# Estimates from a network trained on simulations for real and hypothetical materials (not simulated directly)

KRhSeS in R3m was studied in ML-r2SCAN+D4, where its rigidity modulus equals 36 GPa.
Within ML-r²SCAN, C3 Sc2 V4 in P63/mmc, no. 194 is found to have a rigidity modulus of 89 GPa.
Within ML-r2SCAN+rVV10, Co1 F4 O2 in P-1, no. 2 is found to have a rigidity modulus of 10 GPa.
Ir1 La1 Zn11 in C2/m, no. 12 was studied in ML-GGA-PBEsol, where its rigidity modulus equals 46 GPa.
Ca2 Sn9 Sr1 in P4/mmm, no. 123 was studied in ML-r²SCAN, where its rigidity modulus equals 25 GPa.
Within ML-r²SCAN, Gd1 In2 O4 in P-3m1, no. 164 is found to have a rigidity modulus of 27 GPa.
Within ML-r²SCAN, Cu1 Na1 Si1 in Pnma, no. 62 is found to have a rigidity modulus of 29 GPa.
Within ML-r²SCAN, B1 Th1 Zr1 in P4122, no. 91 is found to have a rigidity modulus of 50 GPa.
Within ML-r2SCAN+rVV10, B2 Gd1 H1 O5 in P21/c, no. 14 is found to have a rigidity modulus of 70 GPa.
Al1 Mg3 Mn18 Sn6 Tc3 Y1 in C2/m, no. 12 was studied in ML-r²SCAN, where its rigidity modulus equals 47 GPa.
Within ML-r²SCAN, Ni1 S3 Y4 in Pm-3m, no. 221 is found to have a rigidity modulus of 50 GPa.
Os4 Ru1 Zr5 in P4/mmm, no. 123 was studied in ML-r²SCAN, where its rigidity modulus equals 104 GPa.
CaMg2N2 in P63/m was studied in ML-r2SCAN+rVV10, where its rigidity modulus equals 67 GPa.
Lu3Hf4CoSn3Rh6 in Pmm2 was studied in ML-r²SCAN, where its rigidity modulus equals 64 GPa.
Within ML-r²SCAN, hanawaltite (Hg7O3Cl2) is found to have a rigidity modulus of 12 GPa.
Ba2Mg2In5Pd2 in Cm was studied in ML-r²SCAN, where its rigidity modulus equals 23 GPa.